Properties predicted by machine learning for possibly hypothetical materials (not simulated directly):

ML-r2SCAN meta-GGA run on Ca3Cd(O2)4 [Pca2_1] finished: effective mass of electrons = 1.7 mₑ
ML-r2SCAN meta-GGA run on Ga9Ge3Te4Se12 [P2/c] finished: high-frequency relative permittivity = 7.9
ML-r2SCANh run on Hf3Ti3Co6Po4Bi2 [P1] finished: estimated bandgap energy = 1.4 eV
ML-r2SCAN+rVV10 with HSE06 band edges run on Sb2Te3 monolayer on a Ru(10-10) electrode (remark: this method failed a lab check) finished: electron Schottky barrier = -0.1 eV